Compound	Space group	Case	Method	Remark	Result
LuNbO4 (lutetium niobate)	No. 13	scandium interstitial defect (Sc_i)	an ML model of the study of a defect (r²SCAN, against HSE06's band edges)	further charges may be stable	defect's formation energy in mid-gap, under the growth that favours it 0.67 eV
K1 Li4 Nb1 O5	No. 2	niobium on the lithium site (NbLi)	ML-HSE	further charges may be stable	transition level above valence band (0/-1) 4.58 eV